Rough figures, taken from calculations and perturbed at random.

In this work, the E_b for (Hf_Si-O_N) (q = -3) from Hf_Si (q = -2) + O_N (q = -1) (positive = bound) for a pair made of O at the N position and Hf at the Si position in beta-N4Si3 (remark: some electrons of Hf_Si(-2) may be the host's own; the host may rearrange around O_N(-1)) at the approximate r2SCAN level is 1.73 eV.
Question: For a pair made of Zn at the Al position and Mg at the Al position in AlN, what is the E_b for (Mg_Al-Zn_Al) (q = -2) from Mg_Al (q = -1) + Zn_Al (q = -1) (positive = bound) in approximate HSE06? Answer: -0.2 eV.
Note that the approximate HSE06 E_b for Fermi level at the valence band maximum (positive = bound) for a pair made of Sc at the Al position and C at the N position in AlN (remark: C_N–Sc_Al(+4) may not be converged; C_N(+5) may not be converged) is about 0.37 eV.
Note on S on C's site next to Si on C's site in C (Fd-3m): E_b for (S_C-Si_C) (q = -1) from S_C (q = -1) + Si_C (q = 0) (positive = bound) with approximate r2SCAN is about -0.24 eV.
For the E_b for (Ga_Zr-Sc_Zr) (q = -2) from Ga_Zr (q = -1) + Sc_Zr (q = -1) (positive = bound) for a pair made of Sc at the Zr position and Ga at the Zr position in baddeleyite (O2Zr), the approximate r2SCAN value is -0.4 eV.
For the E_b for Fermi level at the conduction band minimum (positive = bound) of a pair made of Na at the Zn position and Na at the Zn position in OZn (remark: a level of Na_Zn may be missing), approximate HSE06 yields -1.18 eV.
Here the E_b for (B_Mg-F_O) (q = +2) from B_Mg (q = +1) + F_O (q = +1) (positive = bound) for a pair made of F at the O position and B at the Mg position in MgO (remark: B_Mg–F_O can rearrange into a lower defect) is given by approximate r2SCAN as about 0.31 eV.
Checked the approximate HSE06 E_b for Fermi level at the valence band maximum (positive = bound) for a pair made of interstitial F and Hf at the Si position in α-quartz O2Si (remark: Hf_Si–F_i(+1) can rearrange into a lower defect; Hf_Si–F_i can rearrange into a lower defect; the host may rearrange around Hf_Si–F_i(+1); F_i(+1) can rearrange into a lower defect; F_i can rearrange into a lower defect) and got about 0.80 eV.
If approximate HSE06 is used for a pair made of a Ge vacancy and B at the Ge position in zinc-blende Si0.5Ge0.5 (No. 216, ordered alloy phase) (remark: B_Ge–v_Ge(0) can rearrange into a lower defect; v_Ge(0) can rearrange into a lower defect), the resulting E_b for (B_Ge-V_Ge) (q = 0) from B_Ge (q = -1) + V_Ge (q = 0) + h⁺ (positive = bound) is 0.1 eV.
As for a pair made of Ga at the Al position and F at the O position in theta-Al2O3, the E_b for (F_O-Ga_Al) (q = -1) from F_O (q = -1) + Ga_Al (q = 0) (positive = bound) with approximate HSE06 comes out at 2.00 eV.
